Estimates, from a fitted model

# ML-estimated lattice constant a [Å]
R3m Ge5Te4S is 4.34
I41/amd Sn0.25Si0.75 is 5.19
P63/mmc Gd2TaAu3 is 5.51
Mn0.97Ru0.03Co2Ge2 (manganese ruthenium cobalt germanide) (I4/mmm) is 4.39
R-3m Rb1.9K0.1CaSe2O6 is 5.81
Pm-3m Mg0.98Y0.02Ni3B0.906 is 6.02
P63/mmc MoNb4Sr8 is 9.0
intermetallic YNi4Cd (F-43m) is 6.8
Yb3Ga4Si6 (ytterbium gallium silicide) (P-3m1) is 4.22
Fd-3m ZrPdMo is 6.4
Al1 Ni1 O4 Sc1 (R-3m) is 4.73
Nb3ZrN4 (niobium zirconium nitride) (Fm-3m) is 4.74
P63 Ce1.5La1.5CoGaSe7 is 10.4
Cs2MnNiH6 (cesium manganese nickel hydride) (R-3m) is 7.9
PtSi2 (platinum silicide) (P6_222) is 5.51
F-43m ZnS0.97Se0.03 is 5.47
I41md PrPRh is 4.12
P3121 ErFe3(AlO3)4 is 8.1
F-43m Dy4CdS is 10.7
Dy3ZnAlS7 (dysprosium zinc aluminum sulfide) (P6_3) is 9.5
Cd1.685In1.41Bi0.8S5 (cadmium indium bismuth sulfide) (P6_3mc) is 5.82
I4/mmm Sr2.7Ba0.3SnMnO6.76 is 4.90
GdCoInN (gadolinium cobalt indium nitride) (P4/nmm) is 3.92
P-62m SmFeAu is 6.9
F4 Mn1 Na2 (I4/mmm) is 6.17
Na2GaI (sodium gallium iodide) (F-43m) is 6.5
Tl1.48Ba2Cu1.52O6 (thallium barium copper oxide) (I4/mmm) is 3.94
P6_3/mmc Nb2Te0.93S0.07C is 3.31
EuCo1.88Ni0.12As2 (europium cobalt nickel arsenide) (I4/mmm) is 3.97
R-3m MnBi1.98Sb0.02Te4 is 4.29
Rb2LiRhCl6 (rubidium lithium rhodium chloride) (Fm-3m) is 9.4
Pm-3m PrSiPd3 is 4.46